Bear in mind that Y2Zr2O7 has an ML-estimated shear modulus μ of 100 gigapascals.
ZrNF (R-3m) possesses an ML-estimated band-gap energy of 3.20 electron volts.
Hint: Cd8Pt5 has an ML-estimated volume per atom of 19.8 Å³ per atom.
- CuPtSb2: ML-estimated thermal conductivity λ ~ 29.6 W/(m K)